compound & symmetry & theory & result \\
\hline
Al6O3(VO4)4 & C2 & ML-DFT-r2SCAN & high-frequency relative permittivity 3.1 \\
tetragonal CsMnSb & P4/nmm & ML-DFT-HSE06 & high-frequency relative permittivity 7.2 \\
cubic F$_6$PTl & Fm$\bar{3}$m & ML-DFT-HSE06 & high-frequency relative permittivity 2.0 \\
cubic Na$_3$NbO$_4$ & I$\bar{4}$3m & ML-DFT-r2SCAN & ε$_∞$ (r2SCAN) 3.2 \\
monoclinic CoIO$_6$Sc$_3$ & C2/c & ML-r2SCAN+U and HSE06 & high-frequency relative permittivity 4.6 \\
orthorhombic B$_4$CKN$_3$ & Pmm2 & ML-DFT-HSE06 & high-frequency relative permittivity 4.5 \\
tetragonal Mg$_6$N$_2$PSb & P4/mmm & ML-DFT-r2SCAN & ε$_∞$ (r2SCAN) 9 \\
tetragonal BBeGaO$_4$ & I$\bar{4}$ & ML-DFT-r2SCAN & ε$_∞$ (r2SCAN) 3.1 \\
Li2ScGa3Se4S3 & Cc & ML-DFT-r2SCAN & high-frequency relative permittivity 5.5 \\
triclinic B$_3$O$_{12}$Y$_5$ & P1 & ML-DFT-HSE06 & high-frequency relative permittivity 3.3 \\
monoclinic HfO$_6$Si$_2$ & C2/c & ML-r2SCANh & high-frequency relative permittivity 2.8 \\
Be4SiSnS8 & I-4 & ML-HSEsol & high-frequency relative permittivity 5.4 \\
rhombohedral GeO$_{12}$P$_3$Ta & R3c & ML-DFT-HSE06 & high-frequency relative permittivity 2.8 \\
rhombohedral CaO$_8$Re$_2$ & R3m & ML-DFT-HSE06 & high-frequency relative permittivity 2.6 \\
rhombohedral B$_4$Ga$_3$O$_{12}$Sb & R32 & ML-DFT-r2SCAN & ε$_∞$ (r2SCAN) 3.7 \\
Sc4Ag2AlSn2BS10 & P2221 & ML-DFT-r2SCAN & ε$_∞$ (r2SCAN) 9 \\
tetragonal AlBiN$_2$O$_8$ & I$\bar{4}$ & ML-DFT-r2SCAN & high-frequency relative permittivity 3.8 \\
orthorhombic OSn & Pbcm & ML-DFT-HSE06 & high-frequency relative permittivity 6.2 \\
SrSO4 & Pnma & ML-DFT-r2SCAN & high-frequency relative permittivity 2.6 \\
orthorhombic B$_2$GaLiO$_5$ & Ima2 & ML-DFT-r2SCAN & high-frequency relative permittivity 2.9 \\
In4SiSe4 & I-4 & ML-HSEsol & high-frequency relative permittivity 9 \\
tetragonal CuScSe$_4$Zn$_2$ & I$\bar{4}$ & ML-DFT-r2SCAN & high-frequency relative permittivity 7.2 \\
orthorhombic Li$_2$S$_5$Si$_2$ & Cmcm & ML-DFT-HSE06 & high-frequency relative permittivity 3.9 \\
Th2O(PO4)2 & Cmce & ML-DFT-r2SCAN & high-frequency relative permittivity 3.0 \\
orthorhombic Cs$_2$Pt$_3$Se$_4$ & Fmmm & ML-r2SCAN and r2SCAN+rVV10 & high-frequency relative permittivity 6.6 \\
KNa2ScB2S6 & P-3 & ML-DFT-HSE06 & high-frequency relative permittivity 4.0 \\
Sc3BSe6 & P-3 & ML-DFT-r2SCAN & high-frequency relative permittivity 9 \\
monoclinic BiBrF$_6$ & P2$_1$ & ML-DFT-HSE06 & high-frequency relative permittivity 2.7 \\
NaAlP2O7 & P21/c & ML-DFT-r2SCAN & ε$_∞$ (r2SCAN) 2.5 \\
orthorhombic LaO$_6$TaTi & Pna2$_1$ & ML-r2SCANh & high-frequency relative permittivity 5.0 \\
rhombohedral Li$_6$O$_6$W & R$\bar{3}$ & ML-DFT-r2SCAN & high-frequency relative permittivity 3.4 \\
tetragonal Lu$_2$O$_2$Te & I4/mmm & ML-DFT-HSE06 & high-frequency relative permittivity 6.4 \\